Machine-learning estimates, not calculations

With ML-HSE06, we obtain for Fe on Si's site next to P on Si's site in α-quartz SiO2 a binding energy (positive if they attract) (Fe_Si(-1) + P_Si(+1) → Fe_Si–P_Si(0)) of 1.34 eV.

Calculations on the 1NN complex of Ca on the Sc sublattice with Mn at an interstitial site in bixbyite Sc2O3 with ML-HSE06 (remark: shallow levels aren't counted) yield a (+3/+2) level measured from the valence band maximum of 1.31 eV.